# ML estimates for possibly hypothetical materials (not calculations)

VMnRh6 (space group P-6m2) | ML-r2SCAN | transverse sound velocity 3.2 km s⁻¹
Sr3Cu2 (space group P4/mbm) | ML-r2SCAN | net magnetization 0.00 μ_B/atom
NaBr(110) deposited on CaZrO3(001), fit 3 | ML-r2SCAN+rVV10 | potential step due to the interface dipole -0.3 eV
Zr3Ti3Ga18Mo2 (space group R-3m) | ML-r2SCAN | elastic constant C44 77 GPa
ScHfGa4 (space group Immm) | ML-r2SCAN | atomic volume 17 A^3/atom
Se14H10PbBr2O5 (space group P2/c) | ML-r2SCAN+rVV10 shifted to the HSE06 gap | E_onset (direct absorption, α = 1/μm) 2.5 eV
Sc13Si2Te8S3 (space group P4/mmm) | ML-r2SCAN+rVV10 | A^U 0.5
InGa2Cu15 (space group R-3m) | ML-r2SCAN | Im ε_inter at ħω = 0.75 eV 48
S14H12Cl2N2O2Os (space group C2/c) | ML-r2SCAN+rVV10 | predicted E_gap with SO coupling 1.4 eV
Y3Cu2Ge4 (space group C2/m) | ML-r2SCAN | elastic constant C11 176 GPa
Zr2Pt4Zn3Al (space group R3m) | ML-r2SCAN | A^U 2.0
hafnium(IV) carbide (space group P-6m2) | ML-r2SCAN | atomic volume 13 A^3/atom
Ti2Nb2C3 (space group C2/m) | ML-r2SCAN | elastic constant C13 134 GPa
amorphous Ti0.73Ta0.16B0.11 | ML-r2SCAN (remark: a learned potential made the glass) | mean number of nearest neighbours 12
SrZnIr2Au4Se2 (space group Cm) | ML-r2SCAN | worst-axis resistivity scaling figure of merit ρ_0 × λ 84 ×10⁻¹⁶ Ω m²
CsPr2(SeO4)2F3 (space group C2/c), at 300 K | ML-r2SCAN | wavenumber below which vibrational modes carry 90% of the heat current 162 cm⁻¹